Estimated by a model fitted to DFT

According to ML-predicted HSE06, a complex of one K atom in place of a host Ti atom and C at a site normally held by Ti at nearest-neighbour separation in rutile TiO2 (space group P42/mnm) has a stabilization energy of the pair in C_Ti(0) + K_Ti(+1) → C_Ti–K_Ti(+1) of 1.52 eV.

At the ML-predicted HSE06 level, S on the N sublattice in the first coordination shell of one Zr atom in place of a host Si atom in β-Si3N4 shows a binding energy (attraction positive) for S_N(-1) + Zr_Si(-1) → S_N–Zr_Si(-2) of 0.69 eV.

According to ML-estimated HSE06, the Mg_Al-F_i pair in θ-Al2O3 has a fixed-charge binding energy for Mg_Al(0) + F_i(+1) → Mg_Al–F_i(+1) of 0.76 eV.

According to surrogate HSE06, Ca in place of one Zn atom next to an extra, interstitial H atom in wurtzite ZnO has a binding energy (positive if they attract) (Fermi level at the valence band's top) of 0.23 eV.

According to estimated HSE06, a nearest-neighbor pair of Ga on the Al site and an As atom occupying a N site in wurtzite AlN (space group P63mc) has a binding energy (positive if they attract) (As_N(0) + Ga_Al(0) → As_N–Ga_Al(0)) of 0.14 eV.

At the ML-predicted HSE06 level, the 1NN complex of Al at a site normally held by Hf with one Sr atom in place of a host Hf atom in baddeleyite-type HfO2 shows a binding energy evaluated at mid-gap of 0.22 eV.

According to ML-HSE06, a single Cr interstitial as a nearest neighbour of interstitial Cr in 4H-SiC has a binding energy (positive if they attract) (Fermi level at the conduction band's bottom) of 1.33 eV.

According to ML-HSE06, a complex of B at a Ge site and W on the Ge site in rutile GeO2 has a binding energy for E_F pinned at the valence band's top of 0.54 eV.